# ML estimates (not simulated directly)

We ran ML-r²SCAN+rVV10 on bilayer Ta3SiTe6 (remark: this method failed a lab check) and found that its work of separation W$_{sep}$ is 0.362 J/m^2.
We ran ML-DFT-r2SCAN on a neutral thorium vacancy in Th$_2$HgSN$_3$O$_2$ [Pmm2] (Th-rich conditions) and found that its E$_f$ is 11.68 eV.
When the (111) surface of BiSn3 [Pm-3m] is calculated with ML-DFT-PBEsol, the E$_{surf}$ is 0.40 J/m^2.
We ran ML-DFT-r2SCAN on the (211) Na$_3$Cu$_3$Sb$_2$S$_6$ surface [I$\bar{4}$3m] and found that its ionization energy is 4.50 eV.